According to ML-r2SCAN+rVV10, bilayer Th3SiTe6 (remark: this method failed a lab check) has a work of separation of 0.284 J/m².

According to ML-r2SCAN+rVV10, bilayer ScOBr (remark: this method failed a lab check) has a work of separation of 0.213 J/m².

According to ML-r2SCAN+rVV10, bilayer NbAgP2S6 (remark: this method failed a lab check) has a work of separation of 0.254 J/m².

At the ML-r2SCAN+rVV10 level, bilayer TaOsS4 (remark: this method failed a lab check) shows a work of separation of 0.362 J/m².

At the ML-r2SCAN+rVV10 level, bilayer GeP2S6 (remark: this method failed a lab check) shows a work of separation of 0.259 J/m².

According to ML-r2SCAN+rVV10, bilayer SnBr2 (remark: this method failed a lab check) has a work of separation of 0.208 J/m².

According to ML-r2SCAN+rVV10, bilayer HfTiTe4 (remark: this method failed a lab check) has a work of separation of 0.338 J/m².

According to ML-r2SCAN+rVV10, bilayer TaTcS4 (remark: this method failed a lab check) has a work of separation of 0.352 J/m².

According to ML-r2SCAN+rVV10, bilayer CaHBr (remark: this method failed a lab check) has a work of separation of 0.278 J/m².

According to ML-r2SCAN+rVV10, bilayer ZnTe (remark: this method failed a lab check) has a work of separation of 0.287 J/m².

At the ML-r2SCAN+rVV10 level, bilayer WAg2Te4 (remark: this method failed a lab check) shows a work of separation of 0.322 J/m².

According to ML-r2SCAN+rVV10, the HfNBr homobilayer (parent space group 59) (remark: this method failed a lab check) has a work of separation of 0.254 J/m².